Machine-learning estimates, not calculations

When a single P atom replacing O and the Re_Hf substitutional defect on neighbouring sites in monoclinic HfO2 is calculated with estimated HSE06, the binding energy (positive if they attract) (P_O(-1) + Re_Hf(-1) → P_O–Re_Hf(-2)) is 0.81 eV. We ran ML-estimated HSE06 on Ag at a site normally held by Si immediately neighbouring Mg substituting for Si in 3C-SiC (space group F-43m) and found that its binding energy associated with Ag_Si(0) + Mg_Si(0) → Ag_Si–Mg_Si(0) is 0.42 eV.